Learned estimates of DFT results for possibly hypothetical materials

Zr₅Ga₂N₃ [R3̄m] by ML-r2SCAN meta-GGA -> vibrational Helmholtz free energy at 100 K 48 meV atom⁻¹
Fe₃Ru₄ [Immm] by ML-r2SCAN meta-GGA -> vibrational Helmholtz free energy at 100 K 31 meV atom⁻¹
CoNiB [P4/nmm] by ML-r2SCAN meta-GGA -> vibrational Helmholtz free energy at 100 K 59 meV atom⁻¹
BaSrFeWO₆ [C2] by ML-r2SCAN+U -> vibrational Helmholtz free energy at 100 K 53 meV atom⁻¹
TlAlW2O8 [P-3m1] by ML-r2SCAN meta-GGA -> vibrational Helmholtz free energy at 100 K 67 meV atom⁻¹
LiNaAsH [P3m1] by ML-r2SCAN+rVV10 -> vibrational Helmholtz free energy at 100 K 72 meV atom⁻¹
Al₂GeS [I4̄2d] by ML-r2SCAN+rVV10 -> vibrational Helmholtz free energy at 100 K 44 meV atom⁻¹
GeSbO₄ [C2/m] by ML-r2SCAN meta-GGA -> vibrational Helmholtz free energy at 100 K 70 meV atom⁻¹
Si2BAs [P-42c] by ML-r2SCAN meta-GGA -> vibrational Helmholtz free energy at 100 K 70 meV atom⁻¹
Co₂TiO₅ [Cmc2₁] by ML-r2SCAN meta-GGA -> vibrational Helmholtz free energy at 100 K 77 meV atom⁻¹
Ba2Dy4UCdO12 [P-1] by ML-r2SCAN meta-GGA -> vibrational Helmholtz free energy at 100 K 49 meV atom⁻¹
Mn₃PtSe₈ [P1̄] by ML-r2SCAN+rVV10 -> vibrational Helmholtz free energy at 100 K 25 meV atom⁻¹